All results below come from a machine-learned surrogate that estimates what the named method would give; none is a calculation or measurement. Some random noise has been added.

The trap binding energy (last interstitial only, all species neutral, positive if trapped) for the defect in Si-I made by adding Al at an interstitial site to a single Bi4V defect, according to estimated HSE, is 1.3 eV.
Question: For F on Si's site next to interstitial Zr in diamond cubic Si (Fd-3m), what is the binding energy Eb for neutral pair from neutral constituents (> 0 is attractive) in estimated HSE? Answer: 2.7 eV.
Applied to Ni(001)/In2O3(110) (bixbyite type) with 11.0 atoms/nm² of S between film and substrate (remark: this method failed a lab check: a work of adhesion's change between two substrates), estimated r2SCAN+rVV10 gives the relaxed work of separation (cost per unit area of detaching the film, with the impurity on the more favourable face) as 0.60 J/m^2.
For interstitial Li next to interstitial Ti in diamond cubic Si (Fd-3m), the association energy for neutral pair from neutral constituents (isolated defects minus complex) expected from estimated HSE is 1.0 eV.
If you need the work of adhesion (energy per area to part the interface into relaxed surfaces, leaving the impurity where the energy is lower) for Ag(001) on Al-terminated 211 MAX-type Ti2AlC(0001) with Cl at a dose of 1.0e15 cm^-2 between them (remark: not checked against measurements), estimated r²SCAN gives about 0.3 J/m^2.
The estimated r²SCAN data give the impurity-modified work of separation for Zr(0001)/Hf-terminated aluminium diboride-type HfB2(0001) with 1.3e15 atoms/cm² of H between film and substrate (remark: not checked against measurements) as about 2.43 J/m^2.
For the interfacial segregation energy for a single Li interstitial at the plane of contact between TiAl2 and Si(100) (remark: an idealized interface), the estimated r²SCAN value is about -0.3 eV.
Applied to Nb(110) on C49-type HfSi2(111) with O at 1 monolayer coverage trapped beneath the film (remark: not checked against measurements), estimated r²SCAN gives the work of separation (relaxed separated slabs minus the joined interface, per unit area, with the impurity on its preferred side) as 0.6 J/m^2.
In this work, the binding energy of the added interstitial for a cluster of three Al substituted next to a vacancy in diamond-cubic Ge (Fd$\bar{3}$m, #227) after capturing an interstitial C atom (remark: all defects neutral) at the estimated HSE level is 5.9 eV.
For the Be-on-Ge substitution at the junction of PdGe and Ge(100) (remark: an idealized interface), we find the estimated r²SCAN energy of segregation (dopant at the optimal interface site minus dopant in the semiconductor) to be -0.7 eV.
According to estimated r²SCAN, the separation energy per unit area (after relaxation, impurity kept on the side that minimizes the energy) for rock salt-type KCl(110) coated with Cr(110), with C at 0.61 monolayer coverage at the boundary (remark: not checked against measurements) equals 0.3 J/m^2.
For the E_b (energy released on pairing) for neutral pair from neutral constituents of the Ru_{Ge}–Sc_{Si} complex in zinc-blende SiGe (an ordered alloy), estimated HSE yields about 1.3 eV.
We consider Sb on Se's site next to interstitial O in zinc-blende ZnSe (F-43m), for which the estimated HSE binding energy Eb (energy released on pairing) for neutral defects is about 1.4 eV.
Checked the estimated r²SCAN bulk-to-interface segregation energy for Y2In (relaxed from COD 1539401) on Si(100) with B at an interstitial site at the interface (remark: an idealized interface) and got -2.9 eV.
